Estimated by a model fitted to DFT

When trirutile-type magnesium bismuthate (100) deposited on cubic calcium selenide (100) is calculated with ML-predicted r²SCAN+rVV10, the interfacial work of separation is 1.35 J/m^2.

When cubic sodium selenide (111) deposited on cubic cadmium selenide (110) is calculated with ML-predicted r²SCAN+rVV10, the interfacial work of separation is 0.37 J/m^2.

When F-43m ZnTe(100) on P-4m2 InGaSb2(001) [zincblende (100)] is calculated with ML-predicted r²SCAN+rVV10, the interfacial work of separation is 0.82 J/m^2.

We ran ML-predicted r²SCAN+rVV10 on half-Heusler HoNiSb (110) deposited on monoclinic SrBi₂O₄ (100) and found that its interfacial work of separation is 1.18 J/m^2.